These calculated values have been blurred a little, so none is exact

| compound | space group | system | functional | remark | result |
|---|---|---|---|---|---|
| α-Al2O3 | - | Ge_Al substitutional defect immediately neighbouring substitutional Ga on the Al site | approximate HSE06 | some electrons of Ga_Al–Ge_Al(-3) may be the host's own; some electrons of Ga_Al(-2) may be the host's own; some electrons of Ge_Al(-3) may be the host's own | binding energy when E_F lies at the conduction band's bottom -1.04 eV |
| diamond cubic Si | - | complex of As replacing a Si atom and a C atom at an interstitial site | approximate HSE06 | - | binding energy of the complex formed via As_Si(+1) + C_i(0) → As_Si–C_i(+1) 0.1 eV |
| HfO2 | Pca21 | La on Hf's site next to N on O's site | approximate HSE06 | - | binding energy of the -2 complex -0.4 eV |
| HfZrO4 | Pc | Si on Hf's site next to a vacancy of O, an ordered alloy | approximate HSE06 | - | binding energy of the pair in charge state 0 1.04 eV |
| wurtzite GaN | P63mc | F_N-Fe_Ga pair | approximate HSE06 | - | binding energy (Fermi level at the conduction band's bottom) 0.78 eV |
| monoclinic ZrO2 | P21/c | extra F atom between lattice sites next to the Sr-on-Zr substitution | approximate HSE06 | Sr_Zr–F_i can rearrange into a lower defect; F_i can rearrange into a lower defect | complex binding energy, Sr_Zr(-2) + F_i(-1) → Sr_Zr–F_i(-3) 0.18 eV |
| β-Ga2O3 | C2/m | substitutional fluorine on the oxygen sublattice paired with magnesium replacing a gallium atom | approximate HSE06 | - | energy released by the reaction F_O(+1) + Mg_Ga(0) → F_O–Mg_Ga(+1) 0.59 eV |
| 4H-SiC | P63mc | complex of the P-on-Si substitution and the O-on-C substitution at nearest-neighbour separation | approximate HSE06 | - | binding energy (attraction positive) for O_C(0) + P_Si(+1) → O_C–P_Si(+1) 1.9 eV |
| wurtzite AlN | P63mc | Zr_Al-V_Al complex | approximate HSE06 | v_Al can rearrange into a lower defect | binding energy when E_F lies at mid-gap 2.19 eV |
| anatase (TiO2) | - | substitutional Al on the Ti site next to substitutional Mg on the Ti site | approximate HSE06 | - | fixed-charge binding energy for Al_Ti(-1) + Mg_Ti(-2) → Al_Ti–Mg_Ti(-3) -0.71 eV |
| bulk 2H-MoS2 | - | interstitial H atom as a nearest neighbour of C occupying one S site | approximate HSE06 | - | binding energy (positive if they attract) (Fermi level at mid-gap) 3.32 eV |